YNb2Ga (#51) by ML-DFT-r2SCAN → Im ε_inter at ħω = 1.25 eV 33
Sc2Pt4GaSn (#38) by ML-DFT-r2SCAN → Im ε_inter at ħω = 1.25 eV 23
MgHf3Mn2 (P4/mmm) by ML-DFT-r2SCAN → Im ε_inter at ħω = 1.25 eV 27
Tb3Al2Fe3C2 (#13) by ML-DFT-r2SCAN → Im ε_inter at ħω = 1.25 eV 25
La6CoRuPt2 (#146) by ML-DFT-r2SCAN → Im ε_inter at ħω = 1.25 eV 29
Y5GeS4 (#87) by ML-DFT-r2SCAN → Im ε_inter at ħω = 1.25 eV 1.5
SrAg2ScO4 (#121) by ML-DFT-r2SCAN → Im ε_inter at ħω = 1.25 eV 1.0
CuMg2Se6 (#14) by ML-r2SCAN+rVV10 → Im ε_inter at ħω = 1.25 eV 5.3